Estimates for ideal, clean interfaces

* orthorhombic palladium monogermanide (101) on top of orthorhombic yttrium monosilicide (111): ML-r2SCAN+rVV10 separation work 2.23 J m-2
* I4/mmm WSi2(001) on Pnma HfSi(210): ML-r2SCAN+rVV10 separation work 2.79 J m-2
* Pm-3m HoHg(110) on Cmcm CaAg(111): ML-r2SCAN+rVV10 separation work 1.66 J m-2
* trigonal samarium oxysulfide (011̄1) on top of cubic boron phosphide (110): ML-r2SCAN+rVV10 separation work 0.91 J m-2
* orthorhombic FeAl₆(001) on top of A15 trichromium silicide (111): ML-r2SCAN+rVV10 separation work 4.1 J m-2
* cubic LaMg(100) on top of rhombohedral La₄Ti₃O₁₂(0001): ML-r2SCAN+rVV10 (remark: this method failed a lab check: work of separation) separation work 1.47 J m-2
* CuZn(110) on top of BaO-terminated barium titanate (001) (cubic perovskite type): ML-r2SCAN+rVV10 (remark: this method failed a lab check: a work of adhesion's change between two substrates) ideal work of separation (W_sep) 0.67 J m-2
* F-43m ZnSe(110) on P-3m1 Pr2O2S(0001): ML-r2SCAN+rVV10 separation work 0.5 J m-2
* cubic LaPb₃(111) on top of hcp erbium(0001): ML-r2SCAN+rVV10 separation work 2.11 J m-2
* Pm-3n V3Si(110) on P6/mmm CoSn(0001): ML-r2SCAN+rVV10 separation work 4.95 J m-2
* cubic FeCo(110) on top of trigonal SrZn₂As₂(101̄1): ML-r2SCAN+rVV10 (remark: this method failed a lab check: work of separation) separation work 1.69 J m-2
* Fm-3m HoS(100) on R-3m GeSb2Te4(0001): ML-r2SCAN+rVV10 (remark: this method failed a lab check: work of separation) separation work 0.73 J m-2
* cubic LaRu₂(100) on top of cubic scandium dodecaboride (110): ML-r2SCAN+rVV10 separation work 3.95 J m-2
* tetragonal copper aluminum disulfide (110) on top of cubic potassium chloride (100): ML-r2SCAN+rVV10 separation work 0.37 J m-2
* body-centered tetragonal indium(101) on top of hexagonal PtSn(101̄1): ML-r2SCAN+rVV10 separation work 2.37 J m-2
* Cmcm ZrTe5(010) on P63/mcm Sc5Ge3(0001): ML-r2SCAN+rVV10 separation work 1.72 J m-2